Pd3Au2In2 (C2/m) was studied in ML-DFT (r2SCAN), where its smallest principal value of unscreened ħω_p equals 6.1 eV.

Within ML-DFT (r2SCAN), Sr20Zn2Cu15Rh3 (P3) is found to have a smallest principal value of unscreened ħω_p of 1.8 eV.

Within ML-DFT (r2SCAN), YPr2Nb2 (I4/mmm, tetragonal) is found to have a smallest principal value of unscreened ħω_p of 3.0 eV.

Within ML-DFT (r2SCAN), Ca6AuZn5 (Cmmm, orthorhombic) is found to have a smallest principal value of unscreened ħω_p of 5.1 eV.

Within ML-DFT (r2SCAN), YPt6Sn (P4/mmm) is found to have a smallest principal value of unscreened ħω_p of 3.5 eV.

Within ML-DFT (r2SCAN), Mg3Sn4Ge2Se9 (Pmmm, orthorhombic) is found to have a smallest principal value of unscreened ħω_p of 1.0 eV.

Within ML-DFT (r2SCAN), Mg3Au2In (Pmc21) is found to have a smallest principal value of unscreened ħω_p of 5.3 eV.

Within ML-r2SCAN+rVV10, ORh2Ge (R-3m, rhombohedral) is found to have a smallest principal value of unscreened ħω_p of 2.6 eV.

Within ML-DFT (r2SCAN), CaZnGa6 (P4/mmm) is found to have a smallest principal value of unscreened ħω_p of 3.6 eV.

CaSeCuP2 (I-4m2, tetragonal) was studied in ML-DFT (r2SCAN), where its smallest principal value of unscreened ħω_p equals 2.7 eV.

Hf2Pd2Sn (P4/mbm, tetragonal) was studied in ML-DFT (r2SCAN), where its smallest principal value of unscreened ħω_p equals 2.7 eV.

SrIrSn3 (P21/m) was studied in ML-DFT (r2SCAN), where its smallest principal value of unscreened ħω_p equals 2.9 eV.

Within ML-DFT (r2SCAN), Ti2CuAu (P4/mmm, tetragonal) is found to have a smallest principal value of unscreened ħω_p of 4.5 eV.

Within ML-DFT (r2SCAN), Ag6TiIn2 (C2/m, monoclinic) is found to have a smallest principal value of unscreened ħω_p of 3.3 eV.

Ti3Ni2CuAl3 (P-62m, hexagonal) was studied in ML-DFT (r2SCAN), where its smallest principal value of unscreened ħω_p equals 1.4 eV.

Within ML-DFT (r2SCAN), YOs (Pnma, orthorhombic) is found to have a smallest principal value of unscreened ħω_p of 2.2 eV.

Ba3RuAl (P-1, triclinic) was studied in ML-DFT (r2SCAN), where its smallest principal value of unscreened ħω_p equals 1.4 eV.

Ag5Au2Te4 (C2/m, monoclinic) was studied in ML-r2SCAN+rVV10, where its smallest principal value of unscreened ħω_p equals 1.4 eV.

Within ML-DFT (r2SCAN), Ba2Pt3As4 (Fmmm) is found to have a smallest principal value of unscreened ħω_p of 1.7 eV.

Am2Mg2TaIrO11 (Pnma) was studied in ML-DFT (r2SCAN), where its smallest principal value of unscreened ħω_p equals 0.4 eV.

Ba3Ga2Ni9W (C2/m, monoclinic) was studied in ML-DFT (r2SCAN), where its smallest principal value of unscreened ħω_p equals 1.5 eV.

Sc2PtGe (P-4m2, tetragonal) was studied in ML-DFT (r2SCAN), where its smallest principal value of unscreened ħω_p equals 2.3 eV.

HfGa6 (P4/nbm, tetragonal) was studied in ML-DFT (r2SCAN), where its smallest principal value of unscreened ħω_p equals 3.6 eV.

Within ML-DFT (r2SCAN), Sn2IrGe2 (R3m, rhombohedral) is found to have a smallest principal value of unscreened ħω_p of 3.8 eV.

Within ML-DFT (r2SCAN), LiPtAu2O4 (C2/m, monoclinic) is found to have a smallest principal value of unscreened ħω_p of 1.7 eV.

SrZr2 (Cmcm) was studied in ML-DFT (r2SCAN), where its smallest principal value of unscreened ħω_p equals 1.7 eV.

Within ML-DFT (r2SCAN), TiNiAu2 (Pmmn, orthorhombic) is found to have a smallest principal value of unscreened ħω_p of 3.1 eV.

Within ML-DFT (r2SCAN), CoNi3As8 (R-3, rhombohedral) is found to have a smallest principal value of unscreened ħω_p of 2.6 eV.

SrFeCoSi2 (R3m, rhombohedral) was studied in ML-DFT (r2SCAN), where its smallest principal value of unscreened ħω_p equals 2.1 eV.

CaCe14YIn3Rh (P2/m, monoclinic) was studied in ML-DFT (r2SCAN), where its smallest principal value of unscreened ħω_p equals 1.3 eV.

Within ML-DFT (r2SCAN), Ca2Pd3Ag (P-43m, cubic) is found to have a smallest principal value of unscreened ħω_p of 4.2 eV.

NdZnIn (P63/mmc, hexagonal) was studied in ML-DFT (r2SCAN), where its smallest principal value of unscreened ħω_p equals 2.5 eV.